| crystal | functional | remark | Young's modulus [GPa] |
|---|---|---|---|
| non-crystalline Te-Y-O (cation ratio Te:Y = 57:43) | ML-r2SCAN+rVV10 | a learned potential made the glass | 58 |
| non-crystalline arsenic-tellurium-selenium (8 at.% As, 57 at.% Te and 35 at.% Se) | ML-r2SCAN+rVV10 | a learned potential made the glass | 17.3 |
| non-crystalline Hf27.6La11.1Y2.5O25.3N33.5 | ML-r2SCAN+rVV10 | a learned potential made the glass | 123 |
| non-crystalline lanthanum-antimony-selenium (28 at.% La, 39 at.% Sb and 33 at.% Se) | ML-r2SCAN+rVV10 | a learned potential made the glass | 39.5 |
| amorphous Sr66Ti26Ca8 oxide | ML-r2SCAN+rVV10 | a learned potential made the glass | 61 |
| amorphous Sc54Hf46 oxynitride with 13% N | ML-r2SCAN+rVV10 | a learned potential made the glass | 147 |
| non-crystalline La42.8Si2.3O27.5N27.5 | ML-r2SCAN+rVV10 | a learned potential made the glass | 68 |
| non-crystalline Hf-In-Al-Sn-O (cation ratio Hf:In:Al:Sn = 28:26:25:21) | ML-r2SCAN+rVV10 | a learned potential made the glass | 133 |